# A fitted model's guesses for known or invented materials (not calculations)

At the ML-DFT-r2SCAN level, a NbIr3 contact to BAs(001) shows an interface energy E_int of 1.54 J m-2. At the ML-r²SCAN+rVV10 level, Bi6SbP2Se3 (space group P2) shows an estimated electronic band gap of 0.00 eV. According to ML-r²SCAN with HSE06 band edges, an Ag3Sn contact to Ge(001) (remark: this method failed a lab check) has an electron Schottky barrier of 0.63 eV. According to ML-DFT-r2SCAN, lithium orthotantalate (space group P2/c) (temp. 300 K) has an isotopically pure lattice thermal conductivity of 3.3 W/(m K). According to ML-DFT-r2SCAN, the (0001) face of Y2FeAl3 (space group R-3m) has a specific surface energy of 1.52 J m-2. According to ML-DFT-r2SCAN, HfSc2B6 (space group P6/mmm) has a bulk elastic modulus of 217 GPa. At the ML-r²SCAN+rVV10 level, P42/nmc ZrO2(100) on Fm-3m BaO(100) (remark: this method failed a lab check) shows an interface separation energy of 1.40 J m-2. According to ML-DFT-r2SCAN, the (11-23) face of Y2Nb4Si2B (space group R-3m) has a specific surface energy of 1.81 J m-2. At the ML-DFT-r2SCAN level, MgCo3Pt (space group I4/m) shows an unscreened plasma frequency ωp from the r²SCAN functional of 4.83 eV. At the ML-DFT-r2SCAN level, Ca3As6O6N8 (space group P1) shows a hole effective mass of 2.78 mₑ. According to ML-DFT-r2SCAN, ScZr2Pt9 (space group P4/mmm) has a bulk elastic modulus of 234 GPa. At the ML-DFT-r2SCAN level, lithium triniobate (space group C2/c) shows a total (electronic + ionic) dielectric constant of 32.5.